ML-r2SCAN+rVV10 gives a-HfLuSiOx (Hf:Lu:Si = 51:44:5) (remark: a learned potential made the glass) a Young's modulus of 132 GPa.

ML-r2SCAN predicts that AlGdO3 in Cmcm has an electronic part of the relative permittivity at the r²SCAN level of 3.50.